{"formula": "CsHgCrF6", "sg": "C2/m", "xc": "ML-r2SCAN+U", "distance to the next conduction band of its spin [eV]": 0.88}
{"formula": "Co2F5", "sg": "P-1", "xc": "ML-r2SCAN+U", "distance to the next conduction band of its spin [eV]": 0.06}
{"formula": "Si4VO7", "sg": "Cmcm", "xc": "ML-r2SCAN+U", "distance to the next conduction band of its spin [eV]": 0.15}
{"formula": "NiWF7", "sg": "P21/c", "xc": "ML-r2SCAN+U", "distance to the next conduction band of its spin [eV]": 0.00}
{"formula": "Tl8Ir4Cl15F5", "sg": "Cmc21", "xc": "ML-r2SCAN+U+rVV10", "distance to the next conduction band of its spin [eV]": 0.02}
{"formula": "MgPt2V4O12", "sg": "C2", "xc": "ML-r2SCAN+U", "distance to the next conduction band of its spin [eV]": 0.04}
{"formula": "CsV4CrO9", "sg": "P-1", "xc": "ML-r2SCAN+U", "distance to the next conduction band of its spin [eV]": 0.08}
{"formula": "Ti2Fe5Cu3Ni3F30", "sg": "P1", "xc": "ML-r2SCAN+U+rVV10", "distance to the next conduction band of its spin [eV]": 0.24}
{"formula": "Ag2MnSi2Se6", "sg": "I4/mcm", "xc": "ML-r2SCAN+rVV10", "distance to the next conduction band of its spin [eV]": 0.16}
{"formula": "Fr4Rb4LaCuO8", "sg": "I4/m", "xc": "ML-DFT-r2SCAN", "distance to the next conduction band of its spin [eV]": 0.58}
{"formula": "SnV4S8", "sg": "I-4m2", "xc": "ML-DFT-r2SCAN", "distance to the next conduction band of its spin [eV]": 0.20}
{"formula": "KLuMnS3", "sg": "Cmcm", "xc": "ML-DFT-r2SCAN", "distance to the next conduction band of its spin [eV]": 0.04}
{"formula": "ZnScVO4", "sg": "C2/m", "xc": "ML-DFT-r2SCAN", "distance to the next conduction band of its spin [eV]": 0.16}
{"formula": "Ti6H14Br5VN2O2", "sg": "P-1", "xc": "ML-r2SCAN+rVV10", "distance to the next conduction band of its spin [eV]": 0.05}
{"formula": "C24H26W4V2O16", "sg": "P-1", "xc": "ML-r2SCAN+rVV10", "distance to the next conduction band of its spin [eV]": 0.02}
{"formula": "RbVMoF6", "sg": "Imma", "xc": "ML-r2SCAN+U", "distance to the next conduction band of its spin [eV]": 0.55}